About these data: all values are estimated by a machine-learned model of the named method and are neither calculated nor measured. Some random noise has been added.

If ML-predicted r2SCAN is used for an interstitial fluorine atom at the plane of contact between RhBi and silicon(001) (remark: an idealized interface), the resulting interfacial segregation energy is -1.2 eV.
Here the bulk-to-interface segregation energy for pentaniobium trisilicide on germanium(111) with the hafnium interstitial at the interface (remark: an idealized interface) is given by ML-predicted r2SCAN as -2.43 eV.
Applied to an extra tungsten atom between lattice sites at the plane of contact between ZrIr₃ and silicon(111) (remark: an idealized interface), ML-predicted r2SCAN gives the interface segregation energy (lowest-energy interface site minus semiconductor bulk site) as about -2.6 eV.
The ML-predicted r2SCAN number for the bulk-to-interface segregation energy of an interstitial fluorine atom at the interface between zirconium disilicide (C49) and SiGe(110) (remark: an idealized interface) is -1.1 eV.
For the solute segregation energy (energy with the dopant at its preferred interface site less that with it in the semiconductor) for the sulfur interstitial at an interface site in the Al₂Ti₂O₇/silicon(001) stack (remark: an idealized interface; a learned potential made the glass), the ML-predicted r2SCAN value is about -3.18 eV.
